Surrogate-model predictions

tetragonal CoGa3(001) grown on CsCl-type LiTl(110) | estimated r2SCAN+rVV10 | interface separation energy: 1.79 J/m^2